# Predictions of a model fitted to DFT (not simulated directly)

Formula & Functional & Remark & per-atom formation energy [eV/atom] \\
\hline
non-crystalline Te51Ge49 & ML-r2SCAN+D3 & a learned potential made the glass & 0.04 \\